Estimates, from a fitted model

ML-estimated band gap [electron volts]:
ZnAg4Ge2S7, 2.1
Cd2AlAgS4, 2.6
Pd2Bi2S11Mo2, 1.1
AgBiSClF, 1.8
K2MoBr2Cl4, 1.7
CuS0.6CNO0.4Cl0.01, 3.8
RbFeAuS2, 1.6
Cs2BaGe3Se8, 2.3
TiO3, 3.0
Na2NiF4, 5.5
Y2Pt2O7, 2.0
Te0.38Se0.62, 1.1
SrPt0.7Mn0.3O3, 1.5
Zn0.47Cd0.53S, 2.9
Zn0.9Cd0.1S, 3.4
CaLa2MgO5, 5.2
Eu5O9, 3.4
AlCoO3, 2.4
Li2In2GeTe6, 1.2
Y1.8Dy0.2MnCoO6, 1.4
CaZrO0.1S2.9, 2.2
Zr0.75Hf0.25SnO4, 4.7
Ag2In2SiS6, 2.4
LaRhO4, 0.40